Machine-learning estimates, not calculations

[estimated HSE06] Hf0.5Zr0.5O2 in hafnia's polar orthorhombic form, with Hf and Zr in alternate (001) planes, O at an interstitial site immediately neighbouring the Sc-on-Hf substitution: binding energy in the neutral charge state = 0.67 eV
[estimated HSE06] ferroelectric orthorhombic HfO2, one F atom in place of a host O atom and a single Cd atom replacing Hf on neighbouring sites: pair binding energy at total charge -3 = 0.65 eV
[ML-predicted HSE06] wurtzite GaN, Li interstitial beside the Ga vacancy: binding energy (positive if they attract) (v_Ga(-2) + Li_i(+1) → v_Ga–Li_i(-1)) = 2.62 eV
[ML-predicted HSE06] Si-I, 1NN complex of Pd occupying one Si site with interstitial N: binding energy (positive if they attract) (Pd_Si(0) + N_i(+1) → Pd_Si–N_i(+1)) = 1.28 eV
[ML-HSE06] α-Al2O3, nearest-neighbour configuration of As substituting for O and the Br_O substitutional defect: equilibrium binding energy at the conduction band's bottom = 0.63 eV
[estimated HSE06] ceria (CeO2) [Fm-3m], one Ga atom in place of a host O atom and F on the O sublattice side by side: binding energy (positive if they attract) (between neutral defects) = 1.55 eV
[estimated HSE06] hexagonal GeO2, complex of Ag substituting for Ge and the O vacancy: pair binding energy at total charge -2 = 2.63 eV
[ML-estimated HSE06] monoclinic ZrO2, Ge on Zr's site next to Mn on Zr's site: energy gain upon Ge_Zr(+1) + Mn_Zr(+2) → Ge_Zr–Mn_Zr(+3) = 0.05 eV